Estimates, from a fitted model

For each compound: ML-estimated forbidden gap [eV]; ML-estimated bulk modulus [GPa]; ML-estimated volume per atom [Å³/atom]; ML-estimated linear thermal expansivity [10⁻⁶/K]
C0.99Ge0.01, 5.2 429 5.86 1.3
PrMoN$_{3}$, 1.2 162 12.75 9
VNa(IO$_{4}$)$_{2}$, 2.5 34.5 14.43 24
KSrSbO$_{4}$, 3.9 70 16.15 14
HoBS$_{3}$, 2.8 70 19.08 11
Eu$_{6}$Mg$_{5}$Mo$_{2}$Ir$_{3}$O$_{26}$, 1.5 150 12.28 7.2
Mg$_{4}$Sb$_{6}$Zn$_{5}$, 0.39 46.3 24.2 19
In$_{1.99}$Sn$_{0.01}$O$_{3}$, 3.3 183 12.82 8
tetragonal K$_{4}$SnTe$_{3}$ [I4/mcm], 1.8 14.1 40.1 32
CeOSb0.97Ta0.03Se2, 0.58 66 23.0 15
orthorhombic P$_{2}$S$_{8}$Sb$_{3}$Tl [Pna2$_{1}$], 2.1 22.0 25.3 17
CdInGaTe$_{4}$, 1.5 29.9 32.7 10
ZnLiF$_{3}$, 7.8 79 10.26 18
RbNbP2O6, 3.8 29.3 16.07 19
RbP$_{6}$O$_{7}$N$_{3}$H$_{2}$, 6.3 23.4 14.14 24
Ti$_{0.2}$Te$_{1.8}$V$_{2}$O$_{9}$, 2.2 49.7 13.40 11
GaCN$_{2}$, 3.7 67 13.22 11
Tl2PbBr0.45Cl5.55, 2.8 21.1 28.8 30
Mo$_{0.9}$W$_{0.1}$Se$_{1.72}$O$_{0.28}$, 1.5 51 19.35 9
Y$_{6}$NbZn$_{3}$Rh$_{3}$O$_{19}$, 2.2 180 11.69 9
LiEuAsS4, 1.7 34.7 22.5 17
Tl$_{3}$Sb$_{0.98}$Ge$_{0.02}$Te$_{4}$, 0.42 22.8 33.1 25
BaZnGeTe4, 1.1 24.2 34.0 17
GaSiTe, 1.5 35.5 26.2 9
hexagonal Eu$_{3}$Mo$_{0.1}$W$_{0.9}$Cl$_{3}$O$_{6}$ [P6$_{3}$/m], 2.6 91 15.54 13
Zr$_{0.91}$Ti$_{0.09}$O$_{2}$, 4.3 175 11.40 8.0
Ca$_2$CuO$_6$Te, 2.7 128 11.79 10
cubic CaPr$_{2}$S$_{4}$ [I-43d], 2.6 72 22.8 14
Rb3Hg4B3Se10, 2.2 18.6 28.1 25
LiEu$_{0.95}$Ba$_{0.05}$H$_{3}$, 1.6 41.9 11.16 23
GeSe$_{0.7}$S$_{0.3}$, 1.3 37.7 22.1 14
ZrSnGeTe$_{5}$, 0.34 28.5 30.1 15